At the ML-GGA-PBEsol level, Sn3Ir5Au (C2) shows a resistivity ρ at 300 K of 60 μΩ-cm.